{"compound": "a-Ga26Nb38Se32Te4", "method": "ML-r2SCAN+rVV10", "remark": "a learned potential made the glass", "Young's modulus [GPa]": 77}
{"compound": "BaSnS3", "space_group": "Cmcm", "system": "at 300 K", "method": "ML-r2SCAN meta-GGA", "isotopically pure lattice thermal conductivity [W/m-K]": 2.72}
{"compound": "Ca9Al2C4Br6Cl2", "space_group": "Cmcm, orthorhombic", "method": "ML-r2SCAN meta-GGA", "effective mass (holes) [m_0]": 4.6}
{"compound": "Pnma PtSi(100) on P-3c1 Mg4Ta2O9(0001)", "method": "ML-r2SCAN+rVV10 with HSE06 band edges", "remark": "this method failed a lab check", "electron injection barrier [eV]": 2.08}
{"compound": "FeCoSiGeO6", "space_group": "P1", "system": "(20-1) surface, from the bulk band edges", "method": "ML-HSE06 hybrid DFT", "E_vac − E_VBM [eV]": 6.29}
{"compound": "a-Hf0.59W0.25P0.16O2.33", "method": "ML-r2SCAN with HSE06's shift", "remark": "a learned potential made the glass; this method failed a lab check", "estimated band gap energy by the Tauc method [eV]": 4.28}
{"compound": "Ba3Sc2IrO9", "space_group": "Immm, orthorhombic", "method": "ML-r2SCAN meta-GGA", "electronic contribution to the dielectric constant from r2SCAN": 6.45}
{"compound": "Rb3EuSb2O6", "space_group": "P-3m1, trigonal", "system": "(02-21) slab", "method": "ML-r2SCAN+U+rVV10", "E_vac − E_VBM [eV]": 3.76}
{"compound": "Ba2SrTeO6", "space_group": "R-3, rhombohedral", "system": "(10-10) slab", "method": "ML-r2SCAN meta-GGA", "specific surface energy [J/m²]": 1.12}
{"compound": "CdGaSbSe", "space_group": "R3m, rhombohedral", "system": "lithium replacing cadmium (Li_{Cd})", "method": "ML-HSE06 hybrid DFT", "remark": "further charges may be stable", "(0/-1) CTL above the VBM [eV]": 0.02}
{"compound": "K2TiSeS2", "space_group": "P212121", "system": "temperature: 300", "method": "ML-r2SCAN+rVV10", "κ_L (avg., isotopically pure, 300 K, r2SCAN-BTE) [W/m-K]": 0.59}
{"compound": "CaSrGeO4", "space_group": "Cmcm, orthorhombic", "system": "Ca_Sr + Sr_Ca antisite pair, charge: 0", "method": "ML-r2SCAN meta-GGA", "formation energy of a close antisite pair [eV]": 0.34}
{"compound": "FeTa3S6", "space_group": "P6322", "method": "ML-r2SCAN meta-GGA", "plasma energy ħω_p [eV]": 1.79}
{"compound": "In0.25Ga0.75P0.1875Sb0.8125/Cd0.375Mg0.625Se heterostructure on a (001) AlSb substrate", "method": "ML-HSE06 with spin–orbit coupling", "remark": "this method failed a lab check", "VBM of In0.25Ga0.75P0.1875Sb0.8125 relative to Cd0.375Mg0.625Se [eV]": 1.81}
{"compound": "monolayer HfSe2/Zn(0001)", "method": "ML-r2SCAN+rVV10", "unrelaxed interfacial cleavage energy [J/m²]": 0.49}
{"compound": "NiY/a-HfO2 interface", "method": "ML-r2SCAN meta-GGA", "remark": "a learned potential made the glass; this method failed a lab check", "eWF [eV]": 3.34}
{"compound": "LaGaO3/NaTa0.5Sb0.5O3 heterostructure on a (001) SrTiO3 substrate", "method": "an ML model of a dielectric-dependent hybrid with spin–orbit coupling", "remark": "this method failed a lab check", "VBM of LaGaO3 relative to NaTa0.5Sb0.5O3 [eV]": 0.49}
{"compound": "vanadium(V) oxide", "space_group": "C2/m, monoclinic", "method": "ML-r2SCAN+U+rVV10", "shear elastic modulus [GPa]": 38.8}
{"compound": "Nb8Ga3CuBi4", "space_group": "Pmmm, orthorhombic", "method": "ML-r2SCAN meta-GGA", "ΔH_f [eV per atom]": -0.11}
{"compound": "Hg0.625Zn0.375S0.1875Se0.8125/Al0.4375Ga0.5625As0.9375Sb0.0625 on GaSb(001)", "method": "ML-HSE06 with spin–orbit coupling", "remark": "this method failed a lab check", "VBM of Hg0.625Zn0.375S0.1875Se0.8125 relative to Al0.4375Ga0.5625As0.9375Sb0.0625 [eV]": -0.46}
{"compound": "a-Ti0.43Si0.4La0.17OxNy (N/(N+O) = 0.13)", "method": "ML-r2SCAN+rVV10", "remark": "a learned potential made the glass", "gravimetric density [g cm⁻³]": 3.92}
{"compound": "Y2MgNi4Al3", "space_group": "P-4m2, tetragonal", "method": "ML-r2SCAN meta-GGA", "ΔH_f [eV per atom]": -0.48}
{"compound": "Be7GeN6", "space_group": "C222", "method": "ML-r2SCAN meta-GGA", "CBM effective mass [m_0]": 0.50}
{"compound": "ScCo on InAlAs2(001)", "method": "ML-r2SCAN with HSE06 band edges", "remark": "this method failed a lab check", "electron injection barrier [eV]": 0.29}